Surrogate-model predictions

- P4/nmm BaZrN₂ (001) on top of P4/nmm PrSF (001): ML-r2SCAN+rVV10 (remark: this method failed a lab check) ideal work of separation 0.53 J m-2
- BaLi₂SnSe₄ in Ama2: ML-HSE06 predicted bandgap 2.83 eV
- amorphous SiO2/HfO2 with an oxide layer of 50% Ce and 50% Sr: ML-r²SCAN (remark: a learned potential made the glass; this method failed a lab check; the HfO2 is largely crystalline) ΔVt -0.732 V
- MgAl₅Zn₃₅Ag₇Pt₃₂ in P2/m: ML-r²SCAN ρ(300 K) 9.8 μΩ-cm
- monolayer SnO on Ga(010): ML-r2SCAN+rVV10 unrelaxed interfacial cleavage energy 0.96 J m-2
- RbSbSe2 in P-1: ML-r²SCAN r2SCAN electronic dielectric constant 6.19
- Ti₂AlC on a GaSb (110) substrate: ML-r²SCAN interface energy per unit area 0.21 J m-2
- HgₓMg₁₋ₓSe (x = 0.25)/CdSe interface (substrate: GaSb(001)): ML-HSE06 + SOC (remark: this method failed a lab check) conduction-band edge of the second layer above that of the first layer -0.41 eV
- amorphous Si56Fe38Ta6 oxide: ML-r²SCAN (remark: a learned potential made the glass) ε_s 6.53
- Ti₃SbCd in P4̄2m: ML-r²SCAN ΔE_f -0.27 eV atom⁻¹
- Fm-3m Cs2TeBr6(100) on F-43m InSb(110): ML-r2SCAN+rVV10 with HSE06 band edges valence-band edge of the film above that of the substrate -1.87 eV
- In0.25Ga0.75P/In0.0625Al0.4375Ga0.5As0.375P0.625 on In0.125Ga0.875As(001): ML-HSE06 + SOC (remark: this method failed a lab check) valence-band edge of the first layer above that of the second layer 0.06 eV
- P6₃/mmc Li₃As (0001) on top of Fm3̄m Ag (111): ML-r2SCAN+rVV10 (remark: this method failed a lab check) ideal work of separation 1.06 J m-2
- amorphous Bi75Pb25 oxide: ML-r2SCAN+rVV10 (remark: a learned potential made the glass) density 8.23 g/cm3
- amorphous 30.7La₂O₃–31.4SiO₂–22.2SrO–15.7TiO₂ (mol%): ML-r2SCAN+rVV10 (remark: a learned potential made the glass) density 4.99 g/cm3
- Tl₁₂In₄Se₃O₉ in R3̄: ML-r2SCAN and r2SCAN+rVV10 ion-clamped dielectric constant 8.5
- Sc₂NiP₂ in C2/m: ML-r²SCAN predicted bandgap 0.00 eV
- NaTh2IO6 in P1, (001) surface, from the bulk band edges: ML-r²SCAN ionization energy 4.56 eV
- BaSrGdNbO₆ in P1̄: ML-r²SCAN average electron effective mass 0.87 m_e
- SrMg3TiN4 in I41/a, Li on Sr's site, in the growth that favours it most: ML-r2SCAN with HSE06 band edges (remark: further charges may be stable) defect formation energy at mid-gap 1.28 eV
- Ca₄Mn₂CoC₅ in C2/m: ML-r²SCAN ΔE_f -0.11 eV atom⁻¹
- amorphous Si60Sc36Ta4 oxynitride with 37% N: ML-HSE06 (remark: a learned potential made the glass) predicted bandgap energy with band tails included 4.08 eV
- Cs2BaZrSe5 in P212121, (101) surface: ML-r2SCAN+rVV10 ionization energy 3.64 eV
- a-Hf₀.₆W₀.₄O₀.₉₆N₀.₉₆: ML-r2SCAN+rVV10 (remark: a learned potential made the glass) Young's modulus E 139 GPa